Estimates, from a fitted model

# ML-estimated band gap E_g [eV]; ML-estimated thermal conductivity [W/(m K)]; ML-estimated static dielectric constant ε_s
HoMnN3: 1.15 6.2 22.3
SmSbPF: 0.48 5.9 20.9
Pb1.4496Ba0.3624F2.618Br: 4.35 0.49 28.3
InSb2BrO4: 2.56 1.7 21.1
Ni0.971Cd0.029O: 3.72 19 12.3
Ca2NbGaO6: 3.88 3.0 24.8
Cs2CdC2Cl10: 4.68 0.58 5.2
CuSrAl4O8: 3.39 3.2 7.6
CsCu2TeS6: 1.82 0.77 10.1
GaIn4Sb5 (R3m): 0.25 5.5 16.6
NaBa2O2 (Pnma): 2.44 12 16.8
ZrNF: 3.14 6.5 18.8
Ca3As2: 1.56 2.8 14.5
CdSe0.5O0.5: 1.50 3.7 12.0
ZnTe0.03S0.97: 3.48 11 8.5
CsBa4Al6N5O21: 3.84 1.7 8.0
CaGa2SnRuO8: 2.11 2.7 13.0
Rb2TbGaTe4 (I-4): 1.59 0.63 10.3
In0.4Sn0.6Se (Fm-3m): 0.65 0.70 54
V0.15Hf2.85O5: 2.47 4.6 18.4
Ga1.68Fe0.32O3: 3.12 7.4 14.2
Ca3Bi2TeO9: 2.86 1.2 24.2
Rb4CdEr2Cl12: 5.73 0.65 7.7
Co(BrO3)2 (P21): 3.70 2.4 6.0